Values estimated by a neural network for possibly hypothetical materials.

When Ti(0001) on top of NaCl(110) is calculated with ML-r2SCAN+rVV10 with HSE06 band edges, the electron barrier is 1.2 eV.

When TiAl(101) on Sc2Si2O7(110) (thortveitite structure) is calculated with ML-r2SCAN+rVV10 with HSE06 band edges, the electron barrier is 1.5 eV.

We ran ML-r2SCAN+rVV10 with HSE06 band edges on NiAl(110) on top of YAlO₃(001) and found that its electron barrier is 3.3 eV.

When Ga(010) on top of La₂SiO₅(100) is calculated with ML-r2SCAN+rVV10 with HSE06 band edges, the electron barrier is 2.5 eV.

When Ti(0001) on top of NaTaO₃(010) is calculated with ML-r2SCAN+rVV10 with HSE06 band edges, the electron barrier is 0.1 eV.

We ran ML-r2SCAN+rVV10 with HSE06 band edges on Ag(111) on MgWO4(−111) (wolframite structure) and found that its electron barrier is 0.6 eV.

We ran ML-r2SCAN+rVV10 with HSE06 band edges on Cd(0001) on top of ZrSiO₄(101) and found that its electron barrier is 2.6 eV.

When Sr(111) on top of NaTaO₃(120) is calculated with ML-r2SCAN+rVV10 with HSE06 band edges, the electron barrier is -0.3 eV.

We ran ML-r2SCAN+rVV10 with HSE06 band edges on Mo(110) on top of MgO(001) and found that its electron barrier is 3.1 eV.

When Pt(001) on top of NaTaO₃(001) is calculated with ML-r2SCAN+rVV10 with HSE06 band edges, the electron barrier is 1.0 eV.

When W(110) on top of Hf-terminated SrHfO₃(101) is calculated with ML-r2SCAN+rVV10 with HSE06 band edges, the electron barrier is 2.2 eV.

When Cd(0001) on top of LaGaO₃(120) is calculated with ML-r2SCAN+rVV10 with HSE06 band edges, the electron barrier is 2.0 eV.

When Cu(001) on top of La-terminated La₂SiO₅(010) is calculated with ML-r2SCAN+rVV10 with HSE06 band edges, the electron barrier is 2.3 eV.

When Rh(111) on top of La-terminated La₂SiO₅(010) is calculated with ML-r2SCAN+rVV10 with HSE06 band edges, the electron barrier is 2.9 eV.

We ran ML-r2SCAN+rVV10 with HSE06 band edges on Bi(0001) on SrMoO4(112) (scheelite structure) and found that its electron barrier is 1.1 eV.

We ran ML-r2SCAN+rVV10 with HSE06 band edges on Pd(111) on top of KBr(110) and found that its electron barrier is 2.5 eV.

When Ru(0001) on top of BeAl₂O₄(101) is calculated with ML-r2SCAN+rVV10 with HSE06 band edges, the electron barrier is 4.7 eV.

When Ni(111) on top of CaF₂(110) is calculated with ML-r2SCAN+rVV10 with HSE06 band edges, the electron barrier is 4.4 eV.

When Pt₃Sn(111) on top of tetragonal zirconia-type HfO₂(001) is calculated with ML-r2SCAN+rVV10 with HSE06 band edges, the electron barrier is 2.1 eV.

When Al(111) on ScN(001) (rock salt structure) is calculated with ML-r2SCAN+rVV10 with HSE06 band edges, the electron barrier is -0.4 eV.

When Os(0001) on Sr-ended SrHfO3(101) (orthorhombic perovskite structure) is calculated with ML-r2SCAN+rVV10 with HSE06 band edges, the electron barrier is 2.8 eV.

We ran ML-r2SCAN+rVV10 with HSE06 band edges on Re(0001) on top of La₂SiO₅(100) and found that its electron barrier is 2.5 eV.

When Mo(110) on top of CaMoO₄(001) is calculated with ML-r2SCAN+rVV10 with HSE06 band edges, the electron barrier is 0.6 eV.